All results below come from a machine-learned surrogate that estimates what the named method would give; none is a calculation or measurement. Some random noise has been added.

Modelling a single Ni interstitial at the Si(110) face beneath a layer of ZrSi (remark: an idealized interface) with estimated r2SCAN, one finds that the interfacial segregation energy is about -2.04 eV.
Property: segregation energy (energy change on moving the dopant from inside the semiconductor to its most stable interface site); system: interstitial Sc where RhGe meets Si(001) (remark: an idealized interface); estimated r2SCAN value: -2.61 eV.
What does estimated r2SCAN give for the solute segregation energy (energy with the dopant at its preferred interface site less that with it in the semiconductor) of a substitutional N atom at the interface between TiAl (L10) and Si(110) (remark: an idealized interface)? -3.2 eV.
Modelling the Mo_i defect at the Hf₅Ge₃ (Mn5Si3 type)/Si(111) interface (remark: an idealized interface) with estimated r2SCAN, one finds that the dopant segregation energy (positive if the dopant prefers the semiconductor interior to every interface site) is about -2.7 eV.
Property: best-site segregation energy; system: the ZrVSi/Si(001) interface with interstitial H (remark: an idealized interface); estimated r2SCAN value: -1.4 eV.
The estimated r2SCAN number for the segregation energy (energy change on moving the dopant from inside the semiconductor to its most stable interface site) of Al substituting for Si at the boundary between Si(110) and a film of Rh₂Si (remark: an idealized interface) is -1.73 eV.
For the dopant segregation energy (positive if the dopant prefers the semiconductor interior to every interface site) for one Pd atom in an interstitial position placed at the Yb-on-Si(111) interface (remark: an idealized interface), the estimated r2SCAN value is -2.62 eV.
System: an interface between TiCu₂Al (relaxed from COD 1541231) and SiGe(110) containing the In-on-Si substitution (remark: an idealized interface); functional: estimated r2SCAN; dopant segregation energy (positive if the dopant prefers the semiconductor interior to every interface site): -1.43 eV.
Entry for a substitutional Zn atom at the boundary between SiGe(001) and a film of ErSi (remark: an idealized interface): estimated r2SCAN segregation energy (negative when the best interface site is more stable than a site inside the semiconductor) = about -1.71 eV.
If you need the best-site segregation energy for interstitial Sc at the plane of contact between Ir (fcc) and Si(110) (remark: an idealized interface), estimated r2SCAN gives -3.98 eV.
